Estimates for ideal, clean interfaces

With estimated r2SCAN+rVV10, we obtain for Pt (111) covered by YH<sub>2</sub> (110) an ideal work of separation of 3.3 J m-2.
Calculations on R-3c Ti2O3(11-20) on R-3m HgIn(11-20) with estimated r2SCAN+rVV10 yield an ideal work of separation of 1 J m-2.
Calculations on I4/mmm In(110) on Fm-3m Co2MnSi(111) with estimated r2SCAN+rVV10 yield an ideal work of separation of 2.9 J m-2.
With estimated r2SCAN+rVV10, we obtain for ferroelectric orthorhombic HfO<sub>2</sub> (100) covered by Ir (100) (remark: this method failed a lab check: work of separation) an ideal work of separation of 1.9 J m-2.
With estimated r2SCAN+rVV10, we obtain for MnO<sub>2</sub> (110) covered by Al (111) (remark: this method failed a lab check: work of separation) an ideal work of separation of 2.5 J m-2.
Calculations on ErNiSb (110) covered by AgAlTe<sub>2</sub> (110) with estimated r2SCAN+rVV10 yield an ideal work of separation of 1.4 J m-2.
With estimated r2SCAN+rVV10, we obtain for YH<sub>2</sub> (110) covered by LaMg<sub>2</sub> (100) an ideal work of separation of 1.7 J m-2.
With estimated r2SCAN+rVV10, we obtain for hexagonal Co (0001) covered by CuSe<sub>2</sub> (101) an ideal work of separation of 2.5 J m-2.